Estimated by a model fitted to DFT

SiC (F-43m), In migration by the interstitial mechanism, 3C, charge +1 by estimated r²SCAN -> migration barrier 2.33 eV